Surrogate-model predictions

Within ML-predicted HSE06, a complex of substitutional O on the C site and substitutional Sc on the Si site in 4H-silicon carbide (remark: shallow levels aren't counted) is found to have a transition level below conduction band (+1/0) of 0.62 eV.